Surrogate-model predictions

{"formula": "orthorhombic Bi2GeO5(110) covered by cubic KTaO3(110)", "xc": "estimated r²SCAN+rVV10", "work of separation [J/m²]": 1.1}
{"formula": "trigonal ZrTe2(0001) covered by tetragonal BaNb4O6(001)", "xc": "estimated r²SCAN+rVV10", "work of separation [J/m²]": 0.9}
{"formula": "cubic YPt2(110) covered by hexagonal Ru(10-10)", "xc": "estimated r²SCAN+rVV10", "work of separation [J/m²]": 4}
{"formula": "P-3m1 Co2AlSi2(0001) on I-42d SiO2(101)", "xc": "estimated r²SCAN+rVV10", "remark": "this method failed a lab check: work of separation", "work of separation [J/m²]": 1.8}